Estimates for ideal, clean interfaces

## Fe2B(001) (I4/mcm) on top of InNbO4(010) (P2/c)
ML-r2SCAN+rVV10 results
remark: this method failed a lab check: work of separation
work of separation (WoS): 1.76 J/m²

## Im-3m Na(100) on P63/mmc BN(0001)
ML-r2SCAN+rVV10 results
remark: this method failed a lab check: work of separation
work of separation (WoS): 0.21 J/m²

## Cr(100) (Im-3m) on top of VNi3(101) (I4/mmm)
ML-r2SCAN+rVV10 results
work of separation (WoS): 4.45 J/m²

## Nb(110) (Im-3m) on top of BaPdS2(110) (Cmcm)
ML-r2SCAN+rVV10 results
remark: this method failed a lab check: work of separation
work of separation (WoS): 2.69 J/m²

## YPt2(110) (Fd-3m) on top of TiAl(110) (P4/mmm)
ML-r2SCAN+rVV10 results
work of separation (WoS): 3.61 J/m²

## Hf3Al3C5(0001) (P63/mmc) on top of PtSi(101) (Pnma)
ML-r2SCAN+rVV10 results
work of separation (WoS): 3.11 J/m²

## MnGa(001) (P4/mmm) on top of MgCu2(111) (Fd-3m)
ML-r2SCAN+rVV10 results
work of separation (WoS): 3.04 J/m²

## Al3Sc(111)/ZrSi2(001) (C49 structure)
ML-r2SCAN+rVV10 results
remark: this method has passed no lab check, and failed one on pairs that react
interfacial cleavage energy: 2.32 J/m²

## MnGa(001) (P4/mmm) on top of W2C(111) (Pbcn)
ML-r2SCAN+rVV10 results
work of separation (WoS): 4.29 J/m²

## Mo2GaC(10-10) (P63/mmc) on top of YB12(110) (Fm-3m)
ML-r2SCAN+rVV10 results
work of separation (WoS): 2.65 J/m²

## I4/mmm Ba2ZrO4(001) on Pnma SrCaGe(001)
ML-r2SCAN+rVV10 results
work of separation (WoS): 0.75 J/m²

## KCuO2(010) (Cmcm) on top of PtF4(110) (Fdd2)
ML-r2SCAN+rVV10 results
work of separation (WoS): 0.92 J/m²